Compound & Symmetry & Method & Magnetic moment [μB/atom] \\
\hline
Ca6Ta7V14 intermetallic & R-3m & ML-r2SCAN meta-GGA & 0.004 \\